Surrogate-model predictions

| formula | space group | case | method | remark | result |
|---|---|---|---|---|---|
| cubic C | Fd-3m, No. 227 | N_C-F_i associate | ML-HSE | - | pairing energy for E_F at midgap (positive means attraction) 2.24 eV |
| tetragonal TiSrO3 | I4/mcm, No. 140 | Cu_Ti-W_Sr associate | estimated HSE | - | pairing energy for Cu_Ti²⁻ + W_Sr⁴⁺ -> (Cu_Ti-W_Sr)²⁺ (positive means attraction) 0.8 eV |
| h-BN | P63/mmc | Mo on B's site next to Sc on B's site | surrogate HSE | shallow levels aren't counted | ε(+/0) − E_v 3.16 eV |
| rhombohedral AlLaO3 | R-3c, No. 167 | C_O-F_O associate | surrogate HSE | - | pairing energy for C_O²⁺ + F_O⁺ -> (C_O-F_O)³⁺ (positive means attraction) -0.09 eV |
| zinc blende GaAs | - | hafnium hopping between interstitial positions, q = +4 | ML-r²SCAN | - | migration barrier 2.11 eV |
| monoclinic ZrO2 | P21/c, No. 14 | Re_Zr-F_i associate | estimated HSE | shallow levels aren't counted | ε(+/0) − E_v 3.03 eV |
| wurtzite GaN | - | Cd_Ga-La_Ga associate | ML-HSE | shallow levels aren't counted | ε(0/-) − E_v 0.77 eV |
| monoclinic ZrHfO4 | Pc, No. 7 | Al_Zr-Sr_Hf associate, atomically ordered alloy | surrogate HSE | - | pairing energy for Al_Zr⁻ + Sr_Hf²⁻ -> (Al_Zr-Sr_Hf)³⁻ (positive means attraction) 0.04 eV |
| cubic Cu2O | Pn-3m, No. 224 | C_i-Li_i associate | ML-estimated HSE | - | pairing energy for C_i⁻ + Li_i⁰ -> (C_i-Li_i)⁻ (positive means attraction) 1.71 eV |
| orthorhombic Si2N2O | Cmc21, No. 36 | F_N-Ti_Si associate | ML-HSE | - | pairing energy for F_N⁰ + Ti_Si⁰ -> (F_N-Ti_Si)⁰ (positive means attraction) 1.2 eV |
| zinc blende GaP | - | bismuth hopping between interstitial positions, q = +2 | ML-estimated r²SCAN | - | migration barrier 1.38 eV |
| CuAu-I ordered InGaAs2 | P-4m2 | interstitial F next to interstitial Ni, an ordered alloy | ML-estimated HSE | shallow levels aren't counted | ε(+/0) − E_v 0.22 eV |
| molybdenite (MoS2) | P63/mmc, No. 194 | Na_Mo-Ti_Mo associate | ML-HSE | - | pairing energy for E_F at the VBM (positive means attraction) 0.89 eV |
| beta-Ga2O3 | - | S_O-O_i associate | ML-HSE | - | pairing energy for S_O⁴⁺ + O_i⁰ -> (S_O-O_i)⁴⁺ (positive means attraction) 2.26 eV |
| diamond cubic Si | - | Pd_Si-Ni_i associate | estimated HSE | - | pairing energy for Pd_Si⁻ + Ni_i⁰ -> (Pd_Si-Ni_i)⁻ (positive means attraction) 0.53 eV |
| rhombohedral TaLiO3 | - | antimony hopping between interstitial positions, q = +5 | ML-r²SCAN | - | migration barrier 3.53 eV |